ML estimates (not calculations)

We ran ML-r2SCAN+rVV10 with HSE06 band edges on a SiC2N4 (110)/Ba2Nb2O7 (010) [Cmc21] junction and found that its barrier height for holes going from the film to the substrate is 0.3 eV. We ran ML-r2SCAN on amorphous Ni76Ca18Ta6 (remark: a learned potential made the glass; the modulus is about 15% above a fully relaxed glass's) and found that its Young's modulus is 81 GPa. When H_i in Cu2CdGeTeSe3 [Cm, no. 8] is calculated with an ML model of the study of a defect (r2SCAN+rVV10, against HSE06's band edges) (remark: further charges may be stable), the formation energy of the defect with the Fermi level at mid-gap, under growth conditions that favour it is 1.6 eV. When the (0 1 0) surface of Rh2SbTe3 [Pc, no. 7] is calculated with ML-RPBE, the adsorption energy of CH3 calculated with the RPBE functional is 1.0 eV. We ran ML-HSE06 on the (101) surface of Nd2CrN4 [Pnma] (from the bulk band edges) (remark: 4f levels left out) and found that its VBM depth below vacuum is 4.4 eV. We ran ML-r2SCAN on Zn2Mn12P7 [P-6, no. 174] and found that its estimated band gap Eg is 0.0 eV. We ran ML-r2SCAN on amorphous Hf0.55La0.27Zr0.18O1.032N0.556 (remark: a learned potential made the glass) and found that its static relative permittivity is 25. When Rb2CaGeBr6 [Fm-3m] is calculated with ML-HSE06, the estimated band gap Eg is 4.0 eV. When Hf3Ta4Mn3VO23 [P42/m, no. 84] is calculated with ML-r2SCAN+U, the ΔEf is -3.0 eV atom⁻¹. We ran ML-HSE06 with spin–orbit coupling on a GaAs0.875P0.125/AlAs0.6875P0.3125 heterostructure, (001) orientation, at the in-plane lattice constant of Si0.03125Ge0.84375Sn0.125 (remark: this method failed a lab check) and found that its barrier height for holes going from the first layer to the second layer is 0.6 eV. When amorphous Si0.92Ti0.08O1.505N0.33 is calculated with ML-r2SCAN (remark: a learned potential made the glass), the formation energy is -2.5 eV atom⁻¹. We ran ML-r2SCAN on YFeO3 [R-3, no. 148] (evaluated at temperature T = 300 K) and found that its lattice thermal conductivity κ_pure of isotopically pure material is 7 W/(m·K). When GdScO3 (110) covered by HfB2 (10-11) is calculated with ML-r2SCAN+rVV10 with HSE06 band edges (remark: this method failed a lab check; 4f levels left out), the n-type Schottky barrier height is 2.5 eV. When a KNbO3/LaAl0.25Lu0.75O3 heterostructure, (001) orientation, at the in-plane lattice constant of AgNbO3 is calculated with an ML model of a dielectric-dependent hybrid with spin–orbit coupling (remark: this method failed a lab check), the barrier height for electrons going from the first layer to the second layer is 3.9 eV. When amorphous 69ZnO-14.9Ta2O5-16.1WO3 (mol%) is calculated with ML-r2SCAN+rVV10 (remark: a learned potential made the glass), the formation energy is -2.2 eV atom⁻¹. We ran ML-r2SCAN on Gd12Ga4O23 [Pm, no. 6] and found that its electron band mass is 1.4 mₑ.